A fitted model's guesses for real and hypothetical materials (not first-principles results):

Fd-3m HfMo2(100) on R3m KNO3(11-20) by ML-r²SCAN+rVV10 with HSE06 band edges (remark: this method failed a lab check) -> barrier height ΦBn 1.2 eV
YGe3(010)/BP(100) by ML-r²SCAN+rVV10 with HSE06 band edges (remark: this method failed a lab check) -> barrier height ΦBn 1.2 eV